Estimates from a network trained on simulations for materials that may not exist.

Calculations on AlGaN2(10-10) contacted by RuZn3 with ML-r²SCAN with HSE06 band edges (remark: this method failed a lab check) yield an electron barrier height of 2.14 eV. With ML-r²SCAN with HSE06 band edges, we obtain for VIr3 on AlP(110) (remark: this method failed a lab check) an electron barrier height of 0.74 eV. With ML-r²SCAN with HSE06 band edges, we obtain for CdS(000-1) contacted by CoSi (remark: this method failed a lab check) an electron barrier height of 0.37 eV. Calculations on PdSb2 on Si(111) with ML-r²SCAN with HSE06 band edges (remark: this method failed a lab check) yield an electron barrier height of 0.69 eV. With ML-r²SCAN with HSE06 band edges, we obtain for YB12 on CdZnTe2(110) (remark: this method failed a lab check) an electron barrier height of 0.47 eV. Calculations on MgCu2 on Ge(110) with ML-r²SCAN with HSE06 band edges (remark: this method failed a lab check) yield an electron barrier height of 0.53 eV. Calculations on RhO2 on ZnS(001) with ML-r²SCAN with HSE06 band edges (remark: this method failed a lab check) yield an electron barrier height of 2.47 eV. Calculations on Ge(001) contacted by Ni2Ga3 with ML-r²SCAN with HSE06 band edges (remark: this method failed a lab check) yield an electron barrier height of 0.57 eV.